At the ML-r2SCAN meta-GGA level, neutral V_F in potassium copper fluoride (KCuF3) (No. 2) (F-rich) shows a change of net moment of 1.01 μB.